# Neural-network predictions for real and hypothetical materials (not first-principles results)

We ran ML-r²SCAN+rVV10 on Ir(111) on ZrN(110) (rock salt structure) (remark: this method failed a lab check) and found that its work of separation W_sep is 4.14 J/m2. We ran ML-r²SCAN+rVV10 on V(110)/MoSi2(101) (molybdenum disilicide structure) (remark: this method failed a lab check) and found that its work of separation W_sep is 4.77 J/m2. We ran ML-r²SCAN+rVV10 on Ni(001) on Pd2Si(0001) (Fe2P structure) (remark: this method failed a lab check) and found that its work of separation W_sep is 3.56 J/m2. We ran ML-r²SCAN+rVV10 on Cu(111)/TiB(210) (FeB structure) (remark: this method failed a lab check) and found that its work of separation W_sep is 3.61 J/m2. When Fe(110) on OsO2(101) (rutile structure) is calculated with ML-r²SCAN+rVV10 (remark: this method failed a lab check), the work of separation W_sep is 3.57 J/m2. When Pd(001)/Al-terminated Nb2AlC(0001) (211 MAX structure) is calculated with ML-r²SCAN+rVV10 (remark: this method failed a lab check), the work of separation W_sep is 4.97 J/m2. We ran ML-r²SCAN+rVV10 on Ca(111) on SrF2(110) (fluorite structure) (remark: this method failed a lab check) and found that its work of separation W_sep is 0.65 J/m2. When Cd(0001)/ZrN(110) (rock salt structure) is calculated with ML-r²SCAN+rVV10 (remark: this method failed a lab check), the work of separation W_sep is 1.95 J/m2.